| Crystal | Functional | Mass per unit volume [g/cm3] |
|---|---|---|
| amorphous Al0.51Si0.49O1.248N0.332 | an ML model of a learned potential | 2.72 |
| amorphous Ge22Ga8Si28Te42 | an ML model of a learned potential | 4.64 |
| amorphous Al0.97Sr0.03O0.821N0.442 | an ML model of a learned potential | 3.06 |
| amorphous Sb81Ti19 oxide | an ML model of a learned potential | 4.38 |
| amorphous Si0.71Y0.21La0.08O0.966N0.592 | an ML model of a learned potential | 3.64 |
| amorphous Si0.36Y0.33La0.31O1.222N0.305 | an ML model of a learned potential | 4.86 |
| amorphous Si0.58Al0.42O1.51N0.187 | an ML model of a learned potential | 2.55 |
| amorphous Si77Ti23 oxynitride with 22% N | an ML model of a learned potential | 2.69 |